Estimated by a model fitted to DFT

GeO2, interstitial P atom in charge state +1, α-quartz by estimated r2SCAN → diffusion barrier 1.36 eV
YOF, Si atom at an interstitial site, q = 0, rhombohedral by surrogate r2SCAN → diffusion barrier 1.35 eV
A-type La2O3, nearest-neighbor pair of strontium substituting for lanthanum and substitutional magnesium on the lanthanum sublattice by ML-predicted HSE06 → binding energy (positive if they attract) (Mg_La(-1) + Sr_La(-1) → Mg_La–Sr_La(-2)) 0.03 eV
zinc-blende GaAs (space group F-43m), Mo substituting for Ga and a vacancy left by a missing As atom side by side by ML-predicted HSE06 (remark: shallow levels aren't counted) → transition level above valence band (+1/0) 0.52 eV
rhombohedral LiTaO3, Re interstitial in charge state +2 by ML-estimated HSE06 → diffusion barrier 2.09 eV
α-GaN, Ti on Ga's site next to interstitial Co by ML-predicted HSE06 → pair binding energy at total charge 0 0.44 eV
bulk 2H-WS2, nearest-neighbor pair of Se substituting for S and a Cd_W substitution by surrogate HSE06 (remark: shallow levels aren't counted) → -1/-2 level, VBM-referenced 0.74 eV
HfZrO4, +2 state of interstitial Re, ordered ferroelectric by estimated HSE06 → migration barrier 2.61 eV
β-Si3N4, Si at a site normally held by N immediately neighbouring substitutional Sn on the Si site by ML-HSE06 → equilibrium binding energy at mid-gap 1.24 eV
β-Ga2O3 (space group C2/m), Cl_O-F_i pair by ML-predicted HSE06 → complex binding energy with E_F at the conduction band's bottom 0.88 eV
C-type Y2O3, Hf_Y-Be_i pair by surrogate HSE06 → stabilization energy of the pair in Hf_Y(+1) + Be_i(0) → Hf_Y–Be_i(+1) 0.26 eV
α-Al2O3 (space group R-3c), 1NN complex of a single P atom replacing O with Si on the Al sublattice by surrogate HSE06 (remark: shallow levels aren't counted) → position of the 0/-2 level above the VBM 7.13 eV
monoclinic HfO2 (space group P21/c), nearest-neighbour configuration of Mn at an interstitial site and an extra Li atom between lattice sites by surrogate HSE06 (remark: shallow levels aren't counted) → E(+3/+2) − E_VBM 2.48 eV
rhombohedral LaAlO3, interstitial Re in charge state +3 by estimated r2SCAN → activation energy for migration 3.01 eV
crystalline InGaZnO4, with Ga and Zn ordered in rows, single Ag atom replacing Ga with a vacant Ga site as its nearest neighbour by ML-predicted HSE06 (remark: shallow levels aren't counted) → -4/-5 ionization level above the VBM 2.7 eV
tetragonal SnO, complex of indium on the tin site and silicon at a tin site by estimated HSE06 (remark: shallow levels aren't counted) → 0/-1 level relative to the VBM 0.07 eV
4H-SiC, pair made of a vanadium dopant on a C site and a Ti dopant on a Si site by ML-HSE06 → E_b (positive = bound) for (Ti_{Si}–vanadium_{C})²⁺ from Ti_{Si}⁰ + vanadium_{C}²⁺ 0.78 eV
InP, +5 state of interstitial Nb, zinc-blende by ML-r2SCAN → hopping barrier for long-range diffusion 2.5 eV
SnO2 (space group P42/mnm), vacancy-mediated Sb_Sn (V_Sn partner) in the -3 charge state, rutile by ML-estimated r2SCAN → diffusion barrier 3.21 eV
silicon, B on the Si site paired with substitutional Mg on the Si sublattice by estimated HSE06 (remark: shallow levels aren't counted) → -1/-2 level, VBM-referenced 0.89 eV
zinc-blende GaSb, N_i in the +1 charge state by ML-HSE06 → migration energy 0.89 eV
wurtzite ZnO, Pd interstitial carrying total charge +2 by ML-predicted r2SCAN → activation energy for migration 1.03 eV
ceria (CeO2) (space group Fm-3m), interstitial Co next to interstitial N by estimated HSE06 → binding energy for Co_i(+2) + N_i(+2) → Co_i–N_i(+4) 0.08 eV
zinc-blende ZnSe, substitutional Y on the Zn sublattice beside Hf in place of one Zn atom by ML-HSE06 → binding energy for Hf_Zn(+2) + Y_Zn(+1) → Hf_Zn–Y_Zn(+3) -0.61 eV
anatase TiO2 (space group I41/amd), Mg in place of one Ti atom beside Ag on the Ti site by ML-predicted HSE06 → binding energy (positive if they attract) (Ag_Ti(-1) + Mg_Ti(0) → Ag_Ti–Mg_Ti(-1)) 0.75 eV
In0.5Ga0.5As, with In and Ga in alternate (001) planes (the real alloy is mostly random), substitutional F on the As site paired with substitutional S on the As site at nearest-neighbour distance by ML-predicted HSE06 → reaction energy gain for F_As(+2) + S_As(+1) → F_As–S_As(+3) -0.33 eV
monoclinic ZrO2 (space group P21/c), Ta_Zr-Zr_O pair by surrogate HSE06 → binding energy for E_F pinned at the conduction band's bottom 1.19 eV
diamond, Bi_C-Sn_C complex by surrogate HSE06 (remark: shallow levels aren't counted) → transition level for +1/0 relative to the VBM 3.01 eV
ZnS (space group F-43m), vacancy-mediated Te diffusion, zinc-blende, on S's site, paired with a vacancy of S, charge 0 by ML-predicted r2SCAN → kinetic barrier to long-range diffusion 2.6 eV
bulk 2H-MoS2, Cu replacing a Mo atom next to a Mg atom occupying a Mo site by ML-HSE06 → binding energy of the neutral pair 1.1 eV
SiO2 (space group P3221), zirconium migration by the interstitial mechanism, α-quartz, charge +1 by ML-r2SCAN → kinetic barrier to long-range diffusion 0.56 eV
YF3 (space group Pnma), Ca migration by the interstitial mechanism, orthorhombic, charge +2 by ML-predicted HSE06 → kinetic barrier to long-range diffusion 1.56 eV